Calculated results with some random noise added

| crystal | space group | system | method | binding energy Eb (neutral defects, positive if bound) [eV] |
|---|---|---|---|---|
| monoclinic hafnium oxide | P21/c | defect pair of Hf-site La and H in an interstitial position | approximate HSE06 | 5.24 |